| compound | space group | method | wavelength of the reflectance dip [nm] |
|---|---|---|---|
| Ti4Al4In3Pd4Au | No. 156 | ML-DFT (r2SCAN) | 500 |